Predictions of a model fitted to DFT for possibly hypothetical materials (not first-principles results).

Formula & Method & Remark & Unrelaxed work of separation [J/m²] \\
\hline
largely disordered ZnZr on amorphous Al2O3 & ML-DFT-r2SCAN & a learned potential made the glass & 3.12 \\
CuMo deposited on a-HfSiO$_4$ & ML-DFT-r2SCAN & a learned potential made the glass & 0.97 \\
CdMg on amorphous Al2O3 & ML-DFT-r2SCAN & a learned potential made the glass & 1.41 \\
largely disordered AlBa deposited on a-ZrO$_2$ & ML-DFT-r2SCAN & a learned potential made the glass & 2.61 \\
Al3Pd on amorphous Al2O3 & ML-DFT-r2SCAN & a learned potential made the glass & 1.61 \\
GaTl on amorphous HfO2 & ML-DFT-r2SCAN & a learned potential made the glass & 0.40 \\
Ni$_3$Cr deposited on a-HfO$_2$, interfacial oxygen 7 nm⁻² & ML-DFT-r2SCAN & a learned potential made the glass & 2.66 \\
crystalline Ni$_3$Pt deposited on a-HfO$_2$ & ML-DFT-r2SCAN & a learned potential made the glass & 1.53 \\
Ru$_3$Ga deposited on a-Al$_2$O$_3$ & ML-DFT-r2SCAN & a learned potential made the glass & 1.19 \\
crystalline Mo$_3$WN$_4$ deposited on a-ZrO$_2$ & ML-DFT-r2SCAN & a learned potential made the glass & 2.41 \\
crystalline Hf on amorphous SiO2 & ML-DFT-r2SCAN & a learned potential made the glass & 3.34 \\
largely disordered Pt$_3$Sr deposited on a-HfO$_2$ & ML-DFT-r2SCAN & a learned potential made the glass & 2.66 \\
largely disordered PbMo on amorphous HfO2 with 4.5 O/nm² between them & ML-DFT-r2SCAN & a learned potential made the glass & 2.03 \\
Pt$_3$Ba deposited on a-ZrO$_2$ & ML-DFT-r2SCAN & a learned potential made the glass & 1.70 \\
TaSb deposited on a-HfO$_2$ & ML-DFT-r2SCAN & a learned potential made the glass & 0.40 \\
IrW on amorphous Al2O3 & ML-DFT-r2SCAN & a learned potential made the glass & 2.32 \\